Estimates for ideal, clean interfaces

{"compound": "KMgF3 (100) deposited on KZnF3 (110)", "method": "surrogate r²SCAN+rVV10", "work of separation [J/m^2]": 0.62}